Surrogate-model predictions

surrogate r²SCAN+rVV10 run on Pm3̄m TmTl(110)/P4̄m2 InGaAs₂(100) [zincblende (110)] (remark: this method failed a lab check: work of separation) finished: work of separation = 1.59 J/m²
surrogate r²SCAN+rVV10 run on C2 Ni₅Ge₃(100)/Pm3̄m SrZrO₃(100) (remark: this method failed a lab check: work of separation) finished: work of separation = 1.58 J/m²
surrogate r²SCAN+rVV10 run on P63/mmc AuSn(10-10) on R-3 Mo3Te4(11-20) finished: work of separation = 0.76 J/m²
surrogate r²SCAN+rVV10 run on CoAl(110) on X1 oxyorthosilicate-structured La₂SiO₅(100) (remark: this method failed a lab check: a work of adhesion's change between two substrates) finished: work of separation = 1.05 J/m²